BaCu2Ge2O7 (Pnma, #62) / ML-r2SCAN shifted to the HSE06 gap / onset of direct absorption at 10 per μm 4.2 eV
La2MgNi2O12Ti3 (P2_1/c, #14) / ML-r2SCAN shifted to the HSE06 gap / onset of direct absorption at 10 per μm 4.4 eV
HgK2O8S2 (R-3m, #166) / ML-r2SCAN shifted to the HSE06 gap / onset of direct absorption at 10 per μm 4.9 eV
CaS13Si3Y4 (Cm, #8) / ML-r2SCAN shifted to the HSE06 gap / onset of direct absorption at 10 per μm 4.1 eV